## Sn(100) on a CaF2(110) substrate
ML-r2SCAN+rVV10 results
remark: this method failed a lab check
interfacial work of separation: 0.33 J/m2